Neural-network predictions for real and hypothetical materials.

Calculations on melt-quenched amorphous La–O–N (42.1 at.% La, 47.5 at.% O and 10.4 at.% N) with ML-r2SCAN+rVV10 (remark: a learned potential made the glass) yield a formation energy of -3.2 eV/atom.
With ML-r2SCAN with HSE06 band edges, we obtain for ScAs/SiGe(100) (remark: this method failed a lab check) an Ec − EF at the interface of 0.4 eV.
With ML-r2SCAN, we obtain for the (101) surface of Na2La2Cu(BO3)3 (space group Ima2) a surface energy γ of 0.8 J/m^2.
With ML-r2SCAN, we obtain for the (111) surface of Cu3Pd (space group Fm-3m) a surface energy γ of 1.6 J/m^2.
Calculations on monoclinic In₁₁LaSi (space group C2/m, monoclinic) with ML-r2SCAN yield a bulk modulus B0 of 45 GPa.
Calculations on ZrN on Si(111), with segregated N with ML-r2SCAN yield an energy per unit interface area of 0.9 J/m^2.
Calculations on a-NiFeSiB (atomic ratio Ni:Fe:Si:B = 40:31:15:14) with ML-r2SCAN (remark: a learned potential made the glass) yield a mass density (ρ) of 7.4 g/cm³.
With ML-r2SCAN+rVV10, we obtain for melt-quenched amorphous FeTiTe (atomic ratio Fe:Ti:Te = 55:26:19) (remark: a learned potential made the glass) a formation energy of -0.1 eV/atom.
Calculations on Mg2MoO5 (space group Cmcm) with ML-r2SCAN yield a modulus of elasticity in shear of 55 GPa.
With ML-r2SCAN, we obtain for orthorhombic VGa₂CuN₄ (space group Pmn2₁, orthorhombic) (for T = 300 K) an isotopically pure lattice thermal conductivity of 27 W/m·K.
With ML-r2SCAN+rVV10 with HSE06 band edges, we obtain for a MgI₂(0001)/ScN(100) heterostructure a VBO (MgI₂ − ScN) of -2.8 eV.
Calculations on triclinic Mn₂Ag₁₄Te₉ (space group P1̄, triclinic) with ML-r2SCAN+rVV10 yield a bulk modulus B0 of 48 GPa.
Calculations on triclinic C₉H₁₁Br₂TaO₂ (space group P1̄, triclinic) with ML-r2SCAN+rVV10 yield an electron effective mass of 12 m0.
Calculations on trigonal MoTlCaF₆ (space group P3̄1c, trigonal) with ML-r2SCAN+U yield a predicted E_gap of 4.0 eV.
With ML-r2SCAN, we obtain for cubic Rh₃PrC (space group Pm3̄m, cubic) a ρ(300 K) of 24 uOhm cm.
With ML-r2SCAN+U, we obtain for triclinic Co₅Na₂O₁₀ (space group P1, triclinic) an electron effective mass of 15 m0.